Values estimated by a neural network for possibly hypothetical materials

formula; space group; functional; density [g/cm³]
rhombohedral Co₈Hf₂ScTa; R3m; ML-DFT-PBEsol; 12
orthorhombic La₂LiS₅Sb; Pnma; ML-DFT-HSE06; 4.5
monoclinic C₆WZr₅; C2/m; ML-DFT-r2SCAN; 7.9
tetragonal Cu₅Pd₃Ti₂; P4/mmm; ML-DFT-r2SCAN; 9